## non-crystalline Si31.7Ca5.6O50.2N12.5
ML-r2SCAN+rVV10 results
remark: a learned potential made the glass
Young's modulus: 91 GPa

## amorphous Zr50Si33Hf17 oxide
ML-r2SCAN+rVV10 results
remark: a learned potential made the glass
Young's modulus: 109 GPa

## amorphous iron-aluminum-boron (71 at.% Fe, 18 at.% Al and 11 at.% B)
ML-r²SCAN results
remark: a learned potential made the glass; the modulus is about 15% above a fully relaxed glass's
Young's modulus: 148 GPa

## amorphous Co64P29Ge7
ML-r²SCAN results
remark: a learned potential made the glass; the modulus is about 15% above a fully relaxed glass's
Young's modulus: 167 GPa

## non-crystalline Mg-Al-Si-O (cation ratio Mg:Al:Si = 36:35:29)
ML-r2SCAN+rVV10 results
remark: a learned potential made the glass
Young's modulus: 111 GPa

## amorphous aluminum-boron-phosphorus (69 at.% Al, 11 at.% B and 20 at.% P)
ML-r²SCAN results
remark: a learned potential made the glass; the modulus is about 15% above a fully relaxed glass's
Young's modulus: 92 GPa

## non-crystalline antimony-tellurium-selenium (11 at.% Sb, 25 at.% Te and 64 at.% Se)
ML-r2SCAN+rVV10 results
remark: a learned potential made the glass
Young's modulus: 16.4 GPa

## non-crystalline germanium-tellurium-selenium-sulfur (24 at.% Ge, 10 at.% Te, 20 at.% Se and 46 at.% S)
ML-r2SCAN+rVV10 results
remark: a learned potential made the glass
Young's modulus: 13.7 GPa

## non-crystalline Ta-Zr-Al-Sc-O (cation ratio Ta:Zr:Al:Sc = 50:21:17:12)
ML-r2SCAN+rVV10 results
remark: a learned potential made the glass
Young's modulus: 112 GPa

## non-crystalline germanium-tellurium-selenium-sulfur (15 at.% Ge, 42 at.% Te, 28 at.% Se and 15 at.% S)
ML-r2SCAN+rVV10 results
remark: a learned potential made the glass
Young's modulus: 16.8 GPa

## non-crystalline Bi-Sc-Zn-O (cation ratio Bi:Sc:Zn = 65:28:7)
ML-r2SCAN+rVV10 results
remark: a learned potential made the glass
Young's modulus: 58 GPa

## non-crystalline B-Si-K-O (cation ratio B:Si:K = 40:32:28)
ML-r2SCAN+rVV10 results
remark: a learned potential made the glass
Young's modulus: 30.2 GPa

## amorphous Ta35Nb33Ti32 oxide
ML-r2SCAN+rVV10 results
remark: a learned potential made the glass
Young's modulus: 88 GPa

## amorphous Zr39Al38Si23 oxynitride with 77% N
ML-r2SCAN+rVV10 results
remark: a learned potential made the glass
Young's modulus: 178 GPa

## amorphous Si55Ta22Nb23
ML-r²SCAN results
remark: a learned potential made the glass; the modulus is about 15% above a fully relaxed glass's
Young's modulus: 184 GPa

## amorphous Hf60Ge32Pb8 oxynitride with 41% N
ML-r2SCAN+rVV10 results
remark: a learned potential made the glass
Young's modulus: 127 GPa